Estimated by a model fitted to DFT

According to estimated r²SCAN+rVV10, a Pm-3m PdCu3 (100)/I222 Ag2BaSnSe4 (001) junction (remark: this method failed a lab check: work of separation) has a work of separation of 1.62 J/m².

According to estimated r²SCAN+rVV10, a R-3m KErTe2 (0001)/R-3m RbLuS2 (10-14) junction has a work of separation of 0.42 J/m².